# Surrogate-model predictions for real and hypothetical materials (not calculations)

Crystal, Space group, Theory, Remark, Result
P6/mmm YSi2(10-11) on P42/nmc ZrO2(001), -, ML-r²SCAN+rVV10 with HSE06 band edges, this method failed a lab check, electron barrier 1.0 eV
(11-20) Ac₅Nb₃Se₄N₄O surface, "P3m1, No. 156", ML-DFT (r2SCAN), -, work function 2.9 eV
Cs3W2Br9, P63/mmc, ML-r²SCAN+U+rVV10 and HSE06, -, static dielectric constant 5.6
PtAlO4, Cmmm, ML-r²SCAN0, -, formation energy -1.7 eV per atom